Machine-learning estimates, not calculations

At the ML-predicted r2SCAN+rVV10 level, hexagonal MoTe<sub>2</sub>(0001) covered by CsCl-type ThTe(110) (remark: this method failed a lab check: work of separation) shows a work of separation of 0.79 J/m².